Estimated by a model fitted to DFT

{"formula": "Ti₃InN(110) [Pm-3m]/Sr(10-10) [P6₃/mmc] interface", "xc": "ML-predicted r²SCAN+rVV10", "work of separation [J/m²]": 1.94}
{"formula": "VB₂(10-12) [P6/mmm]/ZrC(100) [Fm-3m] interface", "xc": "ML-predicted r²SCAN+rVV10", "work of separation [J/m²]": 2.77}
{"formula": "La₂BiO₂(101) [I4/mmm]/PtSn₂(111) [Fm-3m] interface", "xc": "ML-predicted r²SCAN+rVV10", "work of separation [J/m²]": 1}
{"formula": "Nb₃Si₂(110) [P4/mbm]/Ti₃O(10-10) [P-31c] interface", "xc": "ML-predicted r²SCAN+rVV10", "work of separation [J/m²]": 4.04}
{"formula": "Be(0001) [P6₃/mmc]/KZnF₃(110) [Pm-3m] interface", "xc": "ML-predicted r²SCAN+rVV10", "remark": "this method failed a lab check: work of separation", "work of separation [J/m²]": 0.74}
{"formula": "Co(0001) bonded to Ta₂O₅(110) (B-type pentoxide structure)", "xc": "ML-predicted r²SCAN+rVV10", "remark": "this method failed a lab check: a work of adhesion's change between two substrates", "work of separation [J/m²]": 1.24}
{"formula": "Mg(0001) [P6₃/mmc]/W(100) [Im-3m] interface", "xc": "ML-predicted r²SCAN+rVV10", "work of separation [J/m²]": 2.93}
{"formula": "CaF₂(111) [Fm-3m]/ThCu₂P₂(0001) [P-3m1] interface", "xc": "ML-predicted r²SCAN+rVV10", "work of separation [J/m²]": 0.88}
{"formula": "Cmcm ScGe(010) on P63/mmc Ti2AlN(10-10)", "xc": "ML-predicted r²SCAN+rVV10", "work of separation [J/m²]": 1.34}
{"formula": "PbSe(100) [Fm-3m]/InGaSb₂(112) [P-4m2] [zincblende (110)] interface", "xc": "ML-predicted r²SCAN+rVV10", "work of separation [J/m²]": 0.36}
{"formula": "Co(111) [Fm-3m]/TaIr₃(110) [Pm-3m] interface", "xc": "ML-predicted r²SCAN+rVV10", "work of separation [J/m²]": 4.36}
{"formula": "Ru(10-10) [P6₃/mmc]/Ni₃N(10-11) [P6₃22] interface", "xc": "ML-predicted r²SCAN+rVV10", "work of separation [J/m²]": 5.11}
{"formula": "Ir(111) bonded to LaScO₃(001) (orthorhombic perovskite structure)", "xc": "ML-predicted r²SCAN+rVV10", "remark": "this method failed a lab check: a work of adhesion's change between two substrates", "work of separation [J/m²]": 1.54}
{"formula": "Cmcm AgCuS(010) on P63/mmc MoS2(0001)", "xc": "ML-predicted r²SCAN+rVV10", "work of separation [J/m²]": 0.27}
{"formula": "NiGe(101) [Pnma]/La₂O₂Se(0001) [P-3m1] interface", "xc": "ML-predicted r²SCAN+rVV10", "remark": "this method failed a lab check: work of separation", "work of separation [J/m²]": 1.03}
{"formula": "SrHg(100) [Pm-3m]/NaYS₂(10-14) [R-3m] interface", "xc": "ML-predicted r²SCAN+rVV10", "remark": "this method failed a lab check: work of separation", "work of separation [J/m²]": 0.94}
{"formula": "CaAg(001) [Cmcm]/RuB₂(110) [Pmmn] interface", "xc": "ML-predicted r²SCAN+rVV10", "work of separation [J/m²]": 2.47}
{"formula": "InSe(0001) [P6₃/mmc]/SrZrN₂(10-14) [R-3m] interface", "xc": "ML-predicted r²SCAN+rVV10", "work of separation [J/m²]": 0.57}
{"formula": "HfSi(001) [Pnma]/TbZn(111) [Pm-3m] interface", "xc": "ML-predicted r²SCAN+rVV10", "work of separation [J/m²]": 2.62}
{"formula": "YPt₃(100) [Pm-3m]/CaGeN₂(100) [I-42d] interface", "xc": "ML-predicted r²SCAN+rVV10", "remark": "this method failed a lab check: work of separation", "work of separation [J/m²]": 2.74}
{"formula": "P-6m2 WC(10-10) on Fd-3m MgAl2O4(100)", "xc": "ML-predicted r²SCAN+rVV10", "remark": "this method failed a lab check: work of separation", "work of separation [J/m²]": 1.38}
{"formula": "CaSe(100) [Fm-3m]/YCuO₂(11-20) [P6₃/mmc] interface", "xc": "ML-predicted r²SCAN+rVV10", "work of separation [J/m²]": 0.97}
{"formula": "Sc₅Si₃(0001) [P6₃/mcm]/TaNi₂(110) [I4/mmm] interface", "xc": "ML-predicted r²SCAN+rVV10", "work of separation [J/m²]": 3.81}
{"formula": "ZrB₁₂(100) [Fm-3m]/Nb₂Se₃(10-1) [P2₁/m] interface", "xc": "ML-predicted r²SCAN+rVV10", "work of separation [J/m²]": 0.94}
{"formula": "Pm-3m LaCd(100) on Fdd2 Y3Ge5(001)", "xc": "ML-predicted r²SCAN+rVV10", "work of separation [J/m²]": 2.4}
{"formula": "ScGe(001) [Cmcm]/PrPt₂(100) [Fd-3m] interface", "xc": "ML-predicted r²SCAN+rVV10", "work of separation [J/m²]": 2.72}
{"formula": "TiB₂(10-11) [P6/mmm]/Nb₂B₃(111) [Cmcm] interface", "xc": "ML-predicted r²SCAN+rVV10", "work of separation [J/m²]": 3.57}
{"formula": "K(111) [Im-3m]/Fe₃Al₂Si₄(010) [Cmcm] interface", "xc": "ML-predicted r²SCAN+rVV10", "work of separation [J/m²]": 1.19}
{"formula": "Pt(111) [Fm-3m]/Al₂O₃(100) [C2/m] interface", "xc": "ML-predicted r²SCAN+rVV10", "remark": "this method failed a lab check: work of separation", "work of separation [J/m²]": 0.73}
{"formula": "InSb(110) [F-43m]/HfS₃(001) [P2₁/m] interface", "xc": "ML-predicted r²SCAN+rVV10", "work of separation [J/m²]": 0.22}
{"formula": "Pm-3m ThTe(111) on Fm-3m Cu(111)", "xc": "ML-predicted r²SCAN+rVV10", "work of separation [J/m²]": 2.38}
{"formula": "Ni₃P(101) [I-4]/Ni₃C(01-12) [R-3c] interface", "xc": "ML-predicted r²SCAN+rVV10", "work of separation [J/m²]": 3.98}